Estimated by a model fitted to DFT

ML-r2SCAN+rVV10 gives C2/m Nb2Se (001)/P4/mcc TaTe4 (100) a work of separation of 0.68 J/m².
ML-r2SCAN+rVV10 predicts that I4/mmm Sr2ZnN2 (001)/Fm-3m MgS (100) has a work of separation of 0.91 J/m².
ML-r2SCAN+rVV10 predicts that Ca (111)/shcherbinaite-type V2O5 (001) (remark: this method failed a lab check: a work of adhesion's change between two substrates) has a work of separation of 3.49 J/m².
ML-r2SCAN+rVV10 gives K (110)/rock salt-type BaO (110) (remark: this method failed a lab check: a work of adhesion's change between two substrates) a work of separation of 0.58 J/m².